Provenance: each value below was estimated by a machine-learned model emulating the named method, and none was calculated or measured. Some random noise has been added.

The ML-predicted DFT-HSE06 functional places the capture energy (drop in energy on adding one neutral interstitial to the neutral cluster) for one Cl atom in an interstitial position trapped by a vacancy decorated with one Ga on adjacent substitutional sites in diamond cubic Si (Fd-3m) at about 4.32 eV.
Within ML-predicted DFT-HSE06, the interstitial binding energy (relative to the existing neutral cluster and a distant neutral interstitial, positive if bound) for silicon containing interstitial N attached to the SbV complex comes to 3.9 eV.
Checked the ML-predicted DFT-HSE06 binding energy (positive if they attract) (between neutral defects) for a complex of a calcium-on-germanium substitution and an antimony-on-silicon substitution (Ca(Ge)–Sb(Si)) in zincblende GeSi (ordered alloy) and got 1.92 eV.
Based on ML-predicted DFT-HSE06, the binding energy of the complex (> 0 is attractive) for neutral pair from neutral constituents for the Be(Si)–Na(Si) pair in Si is estimated at about 1.8 eV.
For reference, the ML-predicted DFT-HSE06 E_b (> 0 is attractive) for neutral pair from neutral constituents for the (Zr_Si + Br_Ge) complex in zincblende SiGe (ordered alloy) is 2.27 eV.
Evaluating the sequential binding energy (energy with which the preformed neutral cluster holds one further neutral interstitial) for an extra F atom between lattice sites trapped by a vacancy whose nearest neighbours include three S in α-Ge with ML-predicted DFT-HSE06 gives about 2.1 eV.
For reference, the ML-predicted DFT-HSE06 binding energy E_b for neutral pair from neutral constituents (isolated defects minus complex) for interstitial vanadium neighboring Si-site Co in zinc blende Si0.5Ge0.5 (F-43m, an ordered alloy) is 2.57 eV.
ML-predicted DFT-HSE06 | a B_Si-N_Ge pair in zincblende Si0.5Ge0.5 (F-43m, ordered alloy) | binding energy E_b (positive if bound) for neutral pair from neutral constituents | 1.03 eV
The entry for a defect pair of a Ge vacancy and a Ta-on-Si substitution in zincblende SiGe (compositionally ordered alloy) records the ML-predicted DFT-HSE06 binding energy (positive if they attract) (between neutral defects) as 2.6 eV.
[ML-predicted DFT-HSE06] The E_bind (neutral defects, energy cost of separating the pair) for Br on Ge's site next to interstitial Hf in diamond-cubic Ge (Fd-3m) is about 2.59 eV.
The binding energy (positive if they attract) (between neutral defects) for Zr on Si's site next to interstitial Pd in diamond cubic Si (Fd-3m), according to ML-predicted DFT-HSE06, is 1.97 eV.
At the ML-predicted DFT-HSE06 level, the binding energy of the added interstitial for the defect in diamond cubic Si (Fd-3m) made by adding an interstitial Ta atom to the vacancy-centred GaV cluster (remark: all defects neutral) is 3.4 eV.
In the ML-predicted DFT-HSE06 description of the vacancy-centred SbV cluster in diamond-cubic germanium (Fd-3m) with the O interstitial attached (remark: all defects neutral), the binding energy of the added interstitial is about 1.8 eV.
Property: vacancy-dopant cluster binding energy (amount by which the neutral cluster lies below all its isolated neutral parts); system: a vacancy decorated with one S and three Mg on adjacent substitutional sites in diamond cubic Si (Fd3̄m, cubic); ML-predicted DFT-HSE06 value: 6.9 eV.
Based on ML-predicted DFT-HSE06, the interstitial-to-cluster binding energy for a single Al4V defect in germanium after capturing the Zn interstitial (remark: all defects neutral) is estimated at about 2.2 eV.
The interstitial-to-cluster binding energy that ML-predicted DFT-HSE06 assigns to elemental silicon-I containing the Zr_i defect attached to the vacancy-centred Ga4V cluster (remark: all defects neutral) is 1.8 eV.
The ML-predicted DFT-HSE06 number for the binding energy (positive if they attract) (between neutral defects) of the Ti-Sn pair (Ti_{i}–Sn_{Si}) in Si is 0.28 eV.
